Machine-learning estimates, not calculations

[ML-predicted r2SCAN+rVV10] film of Ir(100) on Hf(0001): work of separation = 7.04 J/m²
[ML-predicted r2SCAN+rVV10] film of YCuO2(10-10) on TiS2(0001): work of separation = 0.6 J/m²
[ML-predicted r2SCAN+rVV10] film of TaS2(0001) on RuSb2(010) (remark: this method failed a lab check: work of separation): work of separation = 0.89 J/m²
[ML-predicted r2SCAN+rVV10] film of Ir3Si4(100) on CuAu3(100): work of separation = 2.92 J/m²
[ML-predicted r2SCAN+rVV10] film of Pm(0001) on InGaSb2(112) [zincblende (110)] (remark: this method failed a lab check: work of separation): work of separation = 2.01 J/m²
[ML-predicted r2SCAN+rVV10] film of Na2PtO2(001) on Li2PdO2(001): work of separation = 1.31 J/m²
[ML-predicted r2SCAN+rVV10] film of Ba3In2O6(001) on ZnGa2O4(100): work of separation = 1.5 J/m²
[ML-predicted r2SCAN+rVV10] Au(001)–Ta2Si(112) interface (remark: this method has passed no lab check, and failed one on pairs that react): work of separation = 3.35 J/m²